Properties predicted by machine learning for possibly hypothetical materials (not simulated directly):

Formula, Symmetry, Case, Theory, Remark, Trap level E_t − E_v (+/0) [eV]
monoclinic Cs₂Zn₃F₈, "C2/m, no. 12", cesium-on-fluorine antisite defect, ML-DD-RSH-CAM, further charges may be stable, 7.7